CaSc<sub>2</sub>RuO<sub>6</sub> (P1, no. 1)
functional: ML-r2SCAN+U shifted to the HSE06 gap
refractive index at 589 nm: 2.36

Na2PbMoBr8 (P2/m)
functional: ML-r2SCAN+U shifted to the HSE06 gap
refractive index at 589 nm: 1.83

SrSmCoO4 (I4mm, no. 107)
functional: ML-r2SCAN shifted to the HSE06 gap
refractive index at 589 nm: 2.30

Mg<sub>12</sub>Te<sub>9</sub>I<sub>7</sub>F (P-1, no. 2)
functional: ML-r2SCAN+rVV10 shifted to the HSE06 gap
refractive index at 589 nm: 2.43

RbCr<sub>3</sub>O<sub>8</sub> (Pnma, no. 62)
functional: ML-r2SCAN+U shifted to the HSE06 gap
refractive index at 589 nm: 2.18

CsK2Mg2PaTe6 (C2/m)
functional: ML-r2SCAN+rVV10 shifted to the HSE06 gap
refractive index at 589 nm: 2.63

Mg<sub>3</sub>FeO<sub>4</sub> (P2<sub>1</sub>/m, no. 11)
functional: ML-r2SCAN+U shifted to the HSE06 gap
refractive index at 589 nm: 1.84

CePaO<sub>4</sub> (P2<sub>1</sub>/c, no. 14)
functional: ML-r2SCAN+U shifted to the HSE06 gap
refractive index at 589 nm: 2.14

Fr<sub>3</sub>SeO<sub>4</sub>Cl (P2<sub>1</sub>, no. 4)
functional: ML-r2SCAN shifted to the HSE06 gap
refractive index at 589 nm: 1.68

SrZnOTe (P63mc)
functional: ML-r2SCAN+rVV10 shifted to the HSE06 gap
refractive index at 589 nm: 2.47

CeYO<sub>2</sub>F<sub>2</sub> (P4mm, no. 99)
functional: ML-r2SCAN+rVV10 shifted to the HSE06 gap
refractive index at 589 nm: 1.79

KNaUCl<sub>6</sub> (P-31c, no. 163)
functional: ML-r2SCAN+U shifted to the HSE06 gap
refractive index at 589 nm: 1.64

zinc gallium telluride (Pc, no. 7)
functional: ML-r2SCAN+rVV10 shifted to the HSE06 gap
refractive index at 589 nm: 3.48

Cu(N<sub>2</sub>)(AsF<sub>6</sub>) (P2<sub>1</sub>2<sub>1</sub>2<sub>1</sub>, no. 19)
functional: ML-r2SCAN+rVV10 shifted to the HSE06 gap
refractive index at 589 nm: 1.53

Tb<sub>4</sub>MnOS<sub>6</sub> (P6<sub>3</sub>mc, no. 186)
functional: ML-r2SCAN shifted to the HSE06 gap
refractive index at 589 nm: 2.64

C13H18N2O5 (P21)
functional: ML-r2SCAN+rVV10 shifted to the HSE06 gap
refractive index at 589 nm: 1.69

Ge<sub>3</sub>F<sub>10</sub> (P1, no. 1)
functional: an ML model of an independent-particle absorption spectrum (r2SCAN, shifted to HSE06's gap)
refractive index at 589 nm: 1.57

LaTi<sub>11</sub>F<sub>20</sub> (P-1, no. 2)
functional: ML-r2SCAN+U shifted to the HSE06 gap
refractive index at 589 nm: 2.26

SbN<sub>2</sub>F<sub>5</sub> (Immm, no. 71)
functional: ML-r2SCAN+rVV10 shifted to the HSE06 gap
refractive index at 589 nm: 1.43

CsFr<sub>2</sub>PuO<sub>5</sub> (Immm, no. 71)
functional: ML-r2SCAN shifted to the HSE06 gap + SOC
refractive index at 589 nm: 2.12

AgZn<sub>2</sub>BS<sub>4</sub> (I-42m, no. 121)
functional: ML-r2SCAN shifted to the HSE06 gap
refractive index at 589 nm: 2.51

CsLaCoO3 (C2/m)
functional: ML-r2SCAN shifted to the HSE06 gap
refractive index at 589 nm: 2.01

C<sub>21</sub>H<sub>17</sub>GeO (P2<sub>1</sub>, no. 4)
functional: ML-r2SCAN+rVV10 shifted to the HSE06 gap
refractive index at 589 nm: 1.90

SnNb<sub>2</sub>O<sub>4</sub> (I4<sub>1</sub>/a, no. 88)
functional: ML-r2SCAN+U shifted to the HSE06 gap
refractive index at 589 nm: 2.92